Surrogate-model predictions

- TlAgTe (001) covered by P (010): ML-predicted r2SCAN+rVV10 interfacial work of separation 0.29 J/m2
- Ta (110) covered by MoN (10-10): ML-predicted r2SCAN+rVV10 interfacial work of separation 5.37 J/m2
- Zn(0001) on WB(112) (α-MoB structure): ML-predicted r2SCAN+rVV10 (remark: this method has passed no lab check, and failed one on pairs that react) interfacial work of separation 2.19 J/m2
- HfSe3 (001) covered by LaPd3 (111): ML-predicted r2SCAN+rVV10 (remark: this method failed a lab check: work of separation) interfacial work of separation 1.43 J/m2